Estimates, from a fitted model

For each compound: ML-estimated formation enthalpy [eV/atom]; ML-estimated bulk modulus B [GPa]; ML-estimated polycrystalline Young's modulus [GPa]; ML-estimated maximum zone-centre phonon frequency [meV]
Sc6Rh5 intermetallic | -0.9 136 139 30.7
HfFe intermetallic | -0.29 163 239 24.9
gold fluoride AuF | -0.55 28.6 17.6 52.2
calcium manganese bromide CaMnBr4 | -1.8 20.3 24.4 28.2
PrCoPb5 | -0.25 56 52 20.6
SrMg(SiO3)2 | -3.3 104 160 134
Sb0.81Bi0.19SI | -0.34 21.2 27.9 37.6
AuF2 | -1.0 44.2 41.5 67.8
nickel phosphide NiP4 | -0.31 121 191 59.1
B4.222C0.05N0.95 | -0.43 211 473 166
Zr2O3 | -3.4 182 226 75.4
Zn3Al4 intermetallic | -0.06 79 102 38.0
dysprosium selenide DySe4 | -1.1 38.8 49.6 29.5
Ag2Sb | 0.01 73 59 18.2
K4CdBr6 | -1.8 14.6 19.5 22.0
HfAl1.56Zn1.44 | -0.45 107 185 40.2